ML-r2SCAN+rVV10 predicts that Sc4PTe4 in C2/m has an elastic constant C12 of 26 GPa. ML-DFT-r2SCAN predicts that Pd18Ni4Tl7Ti in F-43m has an elastic constant C12 of 122 GPa.